Properties predicted by machine learning for possibly hypothetical materials (not first-principles results):

When a V_Te center in Ge4TeSe3 in R3m, no. 160 (in the growth that favours it most) is calculated with ML-r2SCAN+rVV10 with HSE06 band edges (remark: further charges may be stable), the defect formation energy with E_F halfway between the VBM and CBM is 1.25 eV.